Estimates, from a fitted model

For each compound: ML-estimated formation enthalpy [eV per atom]; ML-estimated bulk modulus [GPa]; ML-estimated thermal conductivity [W/(m K)]
sodium lanthanum oxide (space group R-3m, no. 166) is -3.0, 77, 3.63
Cs3Pd20 is -0.04, 110, 29.3
Sm0.8Y0.2CoO2.985 (space group Pnma) is -2.6, 190, 3.50
TlCl3 is -0.8, 13, 0.77
Cu6Sn4.94Pb0.06 (space group C2/c) is -0.06, 90, 40.7
K3CdB2F11 is -3.1, 26, 1.27
Ce2N6O19 is -1.0, 20, 1.97
Ru2Sb is -0.07, 190, 8.8